Surrogate-model predictions

When the C-Ti pair ($\mathrm{C_{O}}$–$\mathrm{Ti_{Ge}}$) in α-quartz GeO$_{2}$ is calculated with ML-predicted HSE06, the binding energy (energy cost of separating the pair) for ($\mathrm{C_{O}}$–$\mathrm{Ti_{Ge}}$)$^{4+}$ from $\mathrm{C_{O}}^{3+}$ + $\mathrm{Ti_{Ge}}^{+}$ is 1.38 eV.

We ran ML-estimated HSE06 on the Cl-Hf pair ($\mathrm{Cl_{C}}$–$\mathrm{Hf_{Si}}$) in 4H-CSi in No. 186 and found that its binding energy (energy cost of separating the pair) for Fermi level at the conduction band minimum is 0.91 eV.

We ran ML-HSE06 on the Ba-vacancy pair ($\mathrm{Ba_{Hf}}$–$\mathrm{V_{Zr}}$) in HfO$_{4}$Zr in No. 7 (atomically ordered alloy) (remark: shallow levels aren't counted) and found that its transition level (4-/2-) above E$_{v}$ is 2.12 eV.

We ran surrogate HSE06 on the vacancy-Na pair ($\mathrm{V_{O}}$–$\mathrm{Na_{i}}$) in wurtzite BeO and found that its binding energy (energy cost of separating the pair) for ($\mathrm{V_{O}}$–$\mathrm{Na_{i}}$)$^{3+}$ from $\mathrm{V_{O}}^{2+}$ + $\mathrm{Na_{i}}^{+}$ is -1.29 eV.